## Ra₂Sr₂OsPdO₈ (C2, monoclinic)
ML-r2SCAN results
shear modulus: 42.8 GPa

## ZnGe₂O₂N₂ (R3c, rhombohedral), V_{N} defect
ML-r²SCAN with HSE06 band edges results
remark: further charges may be stable
acceptor ionization energy (−1/0): 2.89 eV

## LaBN2 (Pmc21), N migration by the vacancy mechanism, charge: -3, path: the easiest
ML-r²SCAN on a learned potential's paths results
activation energy for migration: 1.40 eV

## Ga₃PSe₃ (Cmc2₁, orthorhombic), (011)-oriented surface
ML-BEEF-vdW, on RPBE's structures results
BEEF-vdW hydrogen adsorption energy E_ads: 0.25 eV

## MoAs₂S₆ (R3, rhombohedral)
ML-r²SCAN+rVV10 results
bulk modulus K: 24.6 GPa

## gold (Fm3̄m, cubic), dilute Ca dopant
ML-r2SCAN results
solution energy referenced to the solute's elemental chemical potential: -2.10 eV

## ZnFeSnF₆ (C2, monoclinic)
ML-r²SCAN+U and HSE06 results
electronic contribution to the dielectric constant: 2.65

## nickel(II) telluride (Pnma, orthorhombic), (101)-oriented surface
ML-r2SCAN results
energy of hydrogen adsorption with the regularized-restored SCAN (r²SCAN) functional: 0.03 eV

## Hf₇Zr₆Cu₄Se₅N₁₄ (Immm, orthorhombic)
ML-r2SCAN results
shear modulus: 81 GPa

## TlBiO₂(OH)₂ (P4̄, tetragonal)
ML-HSE06 results
predicted electronic band gap: 2.40 eV

## In0.375Ga0.625As0.6875Sb0.3125/In0.0625Ga0.9375As0.9375P0.0625 on Si(001)
ML-HSE06 with spin–orbit coupling results
remark: this method failed a lab check
hole barrier from the first layer into the second layer: 0.63 eV

## bilayer GaP (space group 194)
ML-r²SCAN+rVV10 results
remark: this method failed a lab check
interfacial work of separation: 0.354 J m⁻²

## Rb₂NaBP₂ (C2/m, monoclinic)
ML-r2SCAN results
predicted electronic band gap: 2.14 eV

## MnNi14Ge (Amm2)
ML-r2SCAN results
formation energy: -0.05 eV per atom

## La₇Ta₃Cr₄O₃₀ (P1̄, triclinic)
ML-r2SCAN results
CBM effective mass: 20.9 m_e

## Ta7N6O5 (R3)
ML-r2SCAN results
predicted electronic band gap: 0.00 eV

## PbO(001) covered by Cu₃Au(111)
ML-r²SCAN+rVV10 with HSE06 band edges results
φ_Bn: 0.78 eV

## MoS₂(0001) (P6₃/mmc) deposited on SrMg₂N₂(0001) (P3̄m1)
ML-r²SCAN+rVV10 with HSE06 band edges results
hole barrier from the film into the substrate: -0.55 eV

## TbHg(110) (Pm3̄m)/YAlO₃(112̄0) (R3̄c)
ML-r²SCAN+rVV10 with HSE06 band edges results
remark: this method failed a lab check; 4f levels left out
φ_Bn: 1.99 eV

## Ti₃O₄F₄ (P2/c, monoclinic)
ML-r2SCAN results
electronic dielectric permittivity ε_el (r2SCAN meta-GGA): 4.50

## bcc chromium, dilute Ru dopant
ML-r2SCAN results
solution energy referenced to the solute's elemental chemical potential: 0.41 eV

## Y₆GaTi₂S₃ (C2/m, monoclinic), (101̄)-oriented surface
ML-r²SCAN+rVV10 results
surface energy γ: 1.13 J m⁻²

## Rb₄AuI₃ (Cmmm, orthorhombic)
ML-r2SCAN results
bulk modulus K: 11.7 GPa

## a-TeBiHfSiOx (Te:Bi:Hf:Si = 49:39:8:4)
ML-r²SCAN+rVV10 results
remark: a learned potential made the glass
mass density (ρ): 6.87 g/cm³

## MgSiP2 (Pna21), Mn on Mg's site, in the growth that favours it most
ML-r²SCAN with HSE06 band edges results
remark: further charges may be stable
defect formation energy at mid-gap: 0.09 eV

## SrAl₃O₄(OH)₃ (P2₁/c, monoclinic), (111)-oriented surface
ML-r2SCAN results
ionization potential (IP): 5.93 eV

## NaZnGa2N3 (P4bm)
ML-r2SCAN results
predicted electronic band gap: 1.02 eV

## Fr2NaInF6 (Fm-3m), (110) surface, from the bulk band edges
ML-r2SCAN results
ionization potential (IP): 8.58 eV

## SrLa₂NiTe₅ (Pnma, orthorhombic), V_{La}⁰ defect, lanthanum chemical potential at its upper limit
ML-r2SCAN results
E_form: 5.88 eV

## Si(100) (Fd3̄m) deposited on CdS(112̄0) (P6₃mc)
ML-r²SCAN+rVV10 with HSE06 band edges results
hole barrier from the film into the substrate: 1.53 eV

## a-SiO₂/(Ba,La)O_x/a-HfO₂ (Ba:La = 75:25 in the interlayer)
ML-r2SCAN results
remark: a learned potential made the glass; this method failed a lab check; the HfO2 is largely crystalline
shift in threshold voltage: -1.213 V

## ordered Er₂Te₀.₃₇₅S₂.₆₂₅ (Fddd, orthorhombic), diffusion of interstitial Er, ion charge: 3, path: the easiest
ML-HSE06 on a learned potential's paths results
activation energy for migration: 2.53 eV